Learned estimates of DFT results for possibly hypothetical materials (not simulated directly).

ML-r2SCAN+U predicts that the (01-15) surface of CeRh2(AsO4)2 (R-3) (from the bulk band edges) has an electron affinity of 4.43 eV.

ML-HSE06 predicts that the tetragonal Rb<sub>2</sub>ZnSnTe<sub>4</sub>(100) surface (I-42m) (from the bulk band edges) has an electron affinity of 4.33 eV.

ML-HSE06 predicts that the tetragonal MgHgZn<sub>2</sub>Te<sub>4</sub>(102) surface (I-42m) (from the bulk band edges) has an electron affinity of 3.89 eV.

ML-r2SCAN gives the monoclinic MnAl<sub>7</sub>Nb<sub>8</sub>O<sub>31</sub>F(100) surface (Cm) (from the bulk band edges) an electron affinity of 4.42 eV.

ML-HSE06 gives the orthorhombic AgHg<sub>2</sub>InS<sub>4</sub>(120) surface (Pmn2<sub>1</sub>) (from the bulk band edges) an electron affinity of 5.27 eV.

ML-HSE06 gives the monoclinic barium zinc fluoride(010) surface (Cc) (from the bulk band edges) an electron affinity of 1.79 eV.

ML-HSE06 predicts that the triclinic Sr<sub>6</sub>ZnTe<sub>2</sub>O<sub>13</sub>(010) surface (P-1) (from the bulk band edges) has an electron affinity of 1.21 eV.

ML-r2SCAN+rVV10 predicts that the triclinic Sc(NH<sub>3</sub>)Cl<sub>3</sub>(011) surface (P-1) (from the bulk band edges) has an electron affinity of 3.50 eV.

ML-HSE06 gives the (001) surface of Ca2YSbO6 (P21/c) (from the bulk band edges) an electron affinity of 0.50 eV.

ML-HSE06 predicts that the monoclinic SrTiSiO<sub>5</sub>(110) surface (C2/c) (from the bulk band edges) has an electron affinity of 3.77 eV.

ML-HSE06 gives the monoclinic WMoSe<sub>2</sub>S<sub>2</sub>(30-1) surface (Cm) (from the bulk band edges) an electron affinity of 4.15 eV.

ML-HSE06 predicts that the (110) surface of Cd3OSe2 (Fdd2) (from the bulk band edges) has an electron affinity of 5.21 eV.

ML-HSE06 gives the cubic copper metasilicate(110) surface (Pm-3m) (from the bulk band edges) an electron affinity of 5.39 eV.

ML-HSE06 gives the monoclinic Ba<sub>7</sub>CuRu<sub>16</sub>O<sub>48</sub>(010) surface (Cm) (from the bulk band edges) an electron affinity of 4.62 eV.

ML-r2SCAN+rVV10 gives the cubic ordered Sr<sub>0.25</sub>Ca<sub>0.75</sub>Te(110) surface (Pm-3m) (from the bulk band edges) an electron affinity of 2.74 eV.

ML-r2SCAN+rVV10 gives the monoclinic SnSiS<sub>3</sub>(100) surface (P2<sub>1</sub>/c) (from the bulk band edges) an electron affinity of 3.57 eV.

ML-r2SCAN+U predicts that the F6Tl2U (11-20) surface (P-3, no. 147) (from the bulk band edges) has an electron affinity of 3.62 eV.

ML-r2SCAN predicts that the (230) surface of Cu2InSiS4 (Pmn21) (from the bulk band edges) has an electron affinity of 4.18 eV.

ML-HSE06 gives the (30-1) surface of PrEr3S6 (P21/m) (from the bulk band edges) (remark: 4f levels left out) an electron affinity of 4.79 eV.

ML-r2SCAN predicts that the (100) surface of YInO3 (Pna21) (from the bulk band edges) has an electron affinity of 3.16 eV.

ML-r2SCAN+rVV10 gives the tetragonal CdZnGe<sub>2</sub>As<sub>4</sub>(110) surface (I-4) (from the bulk band edges) an electron affinity of 4.67 eV.

ML-HSE06 predicts that the monoclinic NaTa<sub>3</sub>O<sub>8</sub>(110) surface (C2/c) (from the bulk band edges) has an electron affinity of 4.75 eV.

ML-HSE06 predicts that the tetragonal NaMg<sub>2</sub>SnGeN<sub>7</sub>(101) surface (I-4) (from the bulk band edges) has an electron affinity of 1.85 eV.

ML-HSE06 gives the rhombohedral gallium(III) oxide(01-12) surface (R-3c) (from the bulk band edges) an electron affinity of 3.47 eV.

ML-HSE06 gives the monoclinic yttrium tantalate(013) surface (P2/c) (from the bulk band edges) an electron affinity of 2.63 eV.

ML-HSE06 gives the hexagonal magnesia(11-24) surface (P6<sub>3</sub>/mmc) (from the bulk band edges) an electron affinity of 0.34 eV.

ML-HSE06 predicts that the tetragonal ZnGa<sub>2</sub>SiAs<sub>4</sub>(101) surface (I-42m) (from the bulk band edges) has an electron affinity of 3.55 eV.

ML-HSE06 gives the (20-1) surface of Na3GaAl2Se6 (C2) (from the bulk band edges) an electron affinity of 2.61 eV.

ML-r2SCAN predicts that the tetragonal CuFe<sub>2</sub>InSe<sub>4</sub>(102) surface (I-42m) (from the bulk band edges) has an electron affinity of 4.57 eV.

ML-r2SCAN predicts that the (110) surface of MgAl2GeN4 (I-42m) (from the bulk band edges) has an electron affinity of 2.31 eV.

ML-HSE06 gives the trigonal Rb<sub>2</sub>NbF<sub>6</sub>(01-11) surface (P-3m1) (from the bulk band edges) an electron affinity of 2.07 eV.

ML-HSE06 gives the (100) surface of Ca3In2P4 (C2/c) (from the bulk band edges) an electron affinity of 1.99 eV.